Surrogate-model predictions

Calculations on Ti2AlN(0001)/Sc5Ge3(0001) with ML-r2SCAN+rVV10 yield a work of separation of 3.55 J/m². Calculations on terbium(0001)/strontium orthovanadate (0001) with ML-r2SCAN+rVV10 (remark: this method failed a lab check: work of separation) yield a work of separation of 1.2 J/m².